# Surrogate-model predictions for materials that may not exist (not first-principles results)

SrSb4Se7 in P-3m1, Se vacancy defect, under the most favorable growth conditions for the defect / ML-r2SCAN+rVV10 with HSE06 band edges (remark: further charges may be stable) / formation energy (E_F = E_g/2) 0.99 eV
NaCo3Se3 in P6_3/m, Co-site Fe / an ML model of the study of a defect (r2SCAN, against HSE06's band edges) (remark: further charges may be stable) / E_f(defect) at E_F = (E_V + E_C)/2 for the most favorable chemical potentials 0.46 eV
Ti2RhIrAs2 in Pm, As-site O, under the most favorable growth conditions for the defect / ML-r2SCAN with HSE06 band edges (remark: further charges may be stable) / formation energy (E_F = E_g/2) 5.27 eV
CaZrS3 in Pnma, S-site Cl, under the most favorable growth conditions for the defect / ML-r2SCAN with HSE06 band edges (remark: further charges may be stable) / formation energy (E_F = E_g/2) -0.23 eV
AgAuSc2O4 in Pmmn, O-site N / an ML model of the study of a defect (r2SCAN, against HSE06's band edges, with one trapped carrier's self-interaction removed) (remark: further charges may be stable) / E_f(defect) at E_F = (E_V + E_C)/2 for the most favorable chemical potentials 4.34 eV
CdSiSe3 in P42/mnm, Cd vacancy / an ML model of the study of a defect (r2SCAN+rVV10, against HSE06's band edges, with one trapped carrier's self-interaction removed) (remark: further charges may be stable) / E_f(defect) at E_F = (E_V + E_C)/2 for the most favorable chemical potentials 0.69 eV
HgS in P3_221, S-site C, under the most favorable growth conditions for the defect / ML-r2SCAN+rVV10 with HSE06 band edges (remark: further charges may be stable) / formation energy (E_F = E_g/2) 4.37 eV
In2Bi2S5ICl in C2/m, S vacancy defect, under the most favorable growth conditions for the defect / ML-r2SCAN+rVV10 with HSE06 band edges (remark: further charges may be stable) / formation energy (E_F = E_g/2) 0.34 eV
anhydrous carnotite (KUVO6), O-site Au / an ML model of the study of a defect (r2SCAN, against HSE06's band edges) (remark: further charges may be stable) / E_f(defect) at E_F = (E_V + E_C)/2 for the most favorable chemical potentials 2.21 eV
Sc2O3 in Ia-3, O-site Cl, under the most favorable growth conditions for the defect / ML-r2SCAN with HSE06 band edges (remark: further charges may be stable) / formation energy (E_F = E_g/2) 0.38 eV
GdBS3 in Pna2_1, B self-interstitial, under the most favorable growth conditions for the defect / ML-r2SCAN+rVV10 with HSE06 band edges (remark: further charges may be stable) / formation energy (E_F = E_g/2) 2.49 eV
KBi2AuS4 in Cmc2_1, Bi vacancy defect, under the most favorable growth conditions for the defect / ML-r2SCAN with HSE06 band edges (remark: further charges may be stable) / formation energy (E_F = E_g/2) 1.22 eV
ScAsO4 in P3_121, O-site F, under the most favorable growth conditions for the defect / ML-r2SCAN with HSE06 band edges (remark: further charges may be stable) / formation energy (E_F = E_g/2) 1.40 eV
NaSmSe2 in R-3m, Sm-site Fe, under the most favorable growth conditions for the defect / ML-r2SCAN+rVV10 with HSE06 band edges (remark: further charges may be stable) / formation energy (E_F = E_g/2) 0.95 eV
Ba2SiSe4 in Pnma, Si-site Sb, under the most favorable growth conditions for the defect / ML-r2SCAN+rVV10 with HSE06 band edges (remark: further charges may be stable) / formation energy (E_F = E_g/2) 0.83 eV
Cu2BeSnSe4 in I-4, H interstitial / an ML model of the study of a defect (r2SCAN, against HSE06's band edges) (remark: further charges may be stable) / E_f(defect) at E_F = (E_V + E_C)/2 for the most favorable chemical potentials 1.70 eV
YSiAgSeS3 in P2_1/m, antisite S on the Y sublattice, under the most favorable growth conditions for the defect / ML-r2SCAN+rVV10 with HSE06 band edges (remark: further charges may be stable) / formation energy (E_F = E_g/2) 1.44 eV
SrO in P6_3mc, Sr-site La, under the most favorable growth conditions for the defect / ML-r2SCAN with HSE06 band edges (remark: further charges may be stable) / formation energy (E_F = E_g/2) -1.27 eV
SbO(AsO4) in P212121, Nb on Sb's site, in the growth that favours it most / ML-r2SCAN with HSE06 band edges (remark: further charges may be stable) / formation energy (E_F = E_g/2) 0.77 eV
ordered BeGe0.5Si0.5As2 in Pc, Ru interstitial / an ML model of the study of a defect (r2SCAN, against HSE06's band edges) (remark: further charges may be stable) / E_f(defect) at E_F = (E_V + E_C)/2 for the most favorable chemical potentials 3.37 eV
Y2SiO5 in C2/c, Si-site Al, under the most favorable growth conditions for the defect / ML-r2SCAN with HSE06 band edges (remark: further charges may be stable) / formation energy (E_F = E_g/2) 0.05 eV
SrMg2As2 in P-3m1, Sr-site Zr, under the most favorable growth conditions for the defect / ML-r2SCAN+rVV10 with HSE06 band edges (remark: further charges may be stable) / formation energy (E_F = E_g/2) 0.90 eV
BaSi4O9 in P321, Si-site Co, under the most favorable growth conditions for the defect / ML-r2SCAN with HSE06 band edges (remark: further charges may be stable) / formation energy (E_F = E_g/2) 0.75 eV
SrZnB2O5 in P2_1/c, O self-interstitial, under the most favorable growth conditions for the defect / ML-r2SCAN with HSE06 band edges (remark: further charges may be stable) / formation energy (E_F = E_g/2) 1.86 eV